Ba₀.₇Sr₂Ca₀.₃MoO₆ has an ML-estimated energy gap of 2.91 eV.
Specification: ML-estimated band-gap energy of Bi₃Ga₀.₇In₀.₃Sn₂Se₈, 0.95 eV